Properties predicted by machine learning for real and hypothetical materials (not first-principles results).

AlAgB3H2N5 in P21/c by ML-DFT-r2SCAN -> static relative permittivity 6.10
Yb3B5O12 in Pmna by ML-DFT-r2SCAN -> static relative permittivity 11.5
ZnMgSb2 in Pca21 by ML-r2SCANh -> static relative permittivity 23.9
hafnium titanate in I41/a by ML-DFT-r2SCAN -> static relative permittivity 32.2
TlNiAlF6 in P-31c by ML-r2SCAN+U and HSE06 -> static relative permittivity 8.2
SrGdCuSe3 in Cmcm by ML-r2SCAN+rVV10 and PBEsol -> static relative permittivity 15.9
Ru2Ce5O12 in C2/m by ML-r2SCAN and HSE06 -> static relative permittivity 21.6
VTl4Cl6 in P4/mnc by ML-r2SCAN+U+rVV10 and HSE06 -> static relative permittivity 14.7
Cs9Te2As6O in C2/m by ML-r2SCAN and r2SCAN+rVV10 -> static relative permittivity 8.5
Ti(AsO4)F in C2/c by ML-DFT-r2SCAN -> static relative permittivity 20.3
CsNa3Np2SeF14 in P1 by ML-DFT-r2SCAN -> static relative permittivity 8.0
VGaLa3Se7 in P63 by ML-r2SCAN+rVV10 and HSE06 -> static relative permittivity 15.7
HfAl2VBiO9 in Cm by ML-DFT-r2SCAN -> static relative permittivity 25.7
Hf2PdO6 in Pca21 by ML-DFT-r2SCAN -> static relative permittivity 20.4
HgTmKS3 in Cmcm by ML-r2SCAN and r2SCAN+rVV10 -> static relative permittivity 14.0
KS3 in C2 by ML-r2SCAN and r2SCAN+rVV10 -> static relative permittivity 6.7